Approximate values from a learned model for real and hypothetical materials

## cubic MgAg (Pm-3m), (1 0 0)-oriented surface
ML-r2SCAN results
work function: 3.92 eV

## tetragonal Y2Ni4GeAs3 (P-4m2), (0 0 1)-oriented surface
ML-r2SCAN results
work function: 4.01 eV

## tetragonal CrPd15Sn4 (P4/mmm), (1 1 4)-oriented surface
ML-r2SCAN results
work function: 4.71 eV

## rhombohedral Sb5Ir3B (R-3c), (01-12)-oriented surface
ML-PBEsol results
work function: 4.70 eV

## tetragonal Mo3Ga2 (P4/mbm), (1 1 1)-oriented surface
ML-r2SCAN results
work function: 4.51 eV

## tetragonal UPd2Ge2 (I41/acd), (1 0 1)-oriented surface
ML-r2SCAN results
work function: 3.53 eV

## hexagonal HfPt3 (P63/mmc), (10-10)-oriented surface
ML-r2SCAN results
work function: 4.99 eV

## orthorhombic MnFe4Si2 (Pnnm), (1 3 0)-oriented surface
ML-r2SCAN results
work function: 4.54 eV

## rhombohedral Th4N3 (R-3m), (10-17)-oriented surface
ML-r2SCAN results
work function: 2.73 eV

## InZn (P4/mmm), (112) surface
ML-r2SCAN+rVV10 results
work function: 4.09 eV

## monoclinic EuRuAs2 (P21/m), (1 0 -1)-oriented surface
ML-r2SCAN results
work function: 3.76 eV

## cubic GaSb2 (Pa-3), (1 0 0)-oriented surface
ML-r2SCAN results
work function: 4.51 eV